orthorhombic K4Zn3F10 (Cmce, orthorhombic)    ML-estimated fundamental band gap    7.21 electron volts
Ti0.12Sn1.88O    ML-estimated fundamental band gap    1.24 electron volts
orthorhombic Li0.6Zn0.5Si1.4Ga0.5N3 (Cmc21, orthorhombic)    ML-estimated fundamental band gap    4.66 electron volts
RbSc(SO3)2    ML-estimated fundamental band gap    6.51 electron volts
Ba2CuTe0.25O2.75    ML-estimated fundamental band gap    1.29 electron volts
LiSr2Fe2N3    ML-estimated fundamental band gap    0.98 electron volts
SiAl0.1Sn0.9    ML-estimated fundamental band gap    1.77 electron volts
Al4CoNiO8    ML-estimated fundamental band gap    3.59 electron volts
Rb0.1Li1.9ZnSnSe4    ML-estimated fundamental band gap    1.79 electron volts
Pr2S5O18    ML-estimated fundamental band gap    8.26 electron volts
La2S2Co2O3    ML-estimated fundamental band gap    1.61 electron volts
PbCdSeI    ML-estimated fundamental band gap    1.47 electron volts